Machine-learning estimates, not calculations

formula & functional & work of separation [J/m²] \\
\hline
FePt(101)/LiPb(11-20) interface & ML-r²SCAN+rVV10 & 2.08 \\